Rough figures, taken from calculations and perturbed at random.

The entry for the junction between In0.9375Al0.0625As0.125P0.875 and In0.4375Ga0.5625As0.75P0.25, (110) orientation, at the in-plane lattice constant of InP records the approximate HSE06+SOC valence band offset of In0.9375Al0.0625As0.125P0.875 with respect to In0.4375Ga0.5625As0.75P0.25 as -0.10 eV.
For reference, the approximate HSE06+SOC valence band offset of Ge with respect to Al0.1875Ga0.8125P0.5Sb0.5 for the junction between Ge and Al0.1875Ga0.8125P0.5Sb0.5, (110) orientation, at the in-plane lattice constant of Ge is 0.26 eV.
Using approximate HSE06+SOC, we find that the valence band offset of In0.125Ga0.875As0.0625Sb0.9375 with respect to GaSb for the junction between In0.125Ga0.875As0.0625Sb0.9375 and GaSb, (001) orientation, at the in-plane lattice constant of GaSb is about 0.1 eV.
The short answer is that the approximate HSE06+SOC valence band offset of Al0.75Ga0.25P with respect to Al0.9375Ga0.0625P for the junction between Ga0.25Al0.75P and Ga0.0625Al0.9375P, (110) orientation, at the in-plane lattice constant of GaP is about 0.2 eV.
[approximate HSE06+SOC] The valence band offset of Al0.25Ga0.75P with respect to GaP0.8125Sb0.1875 for the junction between Ga0.75Al0.25P and GaSb0.1875P0.8125, (001) orientation, at the in-plane lattice constant of GaP0.875Sb0.125 is -0.27 eV.
Our approximate HSE06+SOC estimate of the valence band offset of ZnS0.1875Se0.8125 with respect to Zn0.875Cd0.125Se0.9375Te0.0625 for the junction between ZnSe0.8125S0.1875 and Zn0.875Cd0.125Se0.9375Te0.0625, (110) orientation, at the in-plane lattice constant of GaAs is about -0.4 eV.
The approximate dielectric-dependent hybrid+SOC value of the valence band offset of β-Al0.25In0.25Ga1.5O3 with respect to β-Al0.25Ga1.75O3 for β-Al0.25In0.25Ga1.5O3/β-Al0.25Ga1.75O3 on β-Al0.25In0.25Ga1.5O3(001) (remark: this method failed a lab check: barrier for holes) is about -0.06 eV.
The valence band offset of β-Al0.5In0.25Ga1.25O3 with respect to β-Al0.75Ga1.25O3 obtained with approximate dielectric-dependent hybrid+SOC for the junction between β-Al0.5In0.25Ga1.25O3 and β-Ga1.25Al0.75O3, (010) orientation, at the in-plane lattice constant of β-Ga2O3 (remark: this method failed a lab check: barrier for holes) is about 0.1 eV.
This section concerns the junction between InP and Ga0.125In0.875As, (110) orientation, at the in-plane lattice constant of InP, whose valence band offset of InP with respect to In0.875Ga0.125As in approximate HSE06+SOC is -0.51 eV.
The approximate HSE06+SOC result for the valence band offset of Al0.75Ga0.25As0.3125Sb0.6875 with respect to InAs of the junction between Al0.75Ga0.25As0.3125Sb0.6875 and InAs, (001) orientation, at the in-plane lattice constant of InP is about 0.17 eV.
Estimated valence band offset of CdS0.875Se0.125 with respect to ZnSe0.4375Te0.5625 for the junction between CdSe0.125S0.875 and ZnTe0.5625Se0.4375, (001) orientation, at the in-plane lattice constant of InP (approximate HSE06+SOC): -1.2 eV.
The approximate HSE06+SOC value of the valence band offset of InAs0.375P0.625 with respect to In0.5Al0.5As for the junction between InP0.625As0.375 and Al0.5In0.5As, (001) orientation, at the in-plane lattice constant of InP is about 0.06 eV.
Evaluating the valence band offset of Si0.6875Ge0.3125 with respect to Ge for the junction between Ge0.3125Si0.6875 and Ge, (001) orientation, at the in-plane lattice constant of Ge with approximate HSE06+SOC gives about -0.36 eV.
We report the approximate HSE06+SOC valence band offset of CdSe0.5Te0.5 with respect to CdS0.1875Se0.0625Te0.75 for the junction between CdTe0.5Se0.5 and CdS0.1875Se0.0625Te0.75, (110) orientation, at the in-plane lattice constant of MgTe as -0.16 eV.
Turning to the junction between Ga0.6875Al0.3125As and GaAs, (001) orientation, at the in-plane lattice constant of GaAs, the approximate HSE06+SOC valence band offset of Al0.3125Ga0.6875As with respect to GaAs amounts to about -0.24 eV.
Applied to Al0.75Ga0.25As0.1875P0.625Sb0.1875/Si0.125Ge0.875 on GaAs(110), approximate HSE06+SOC gives the valence band offset of Al0.75Ga0.25As0.1875P0.625Sb0.1875 with respect to Si0.125Ge0.875 as -0.75 eV.
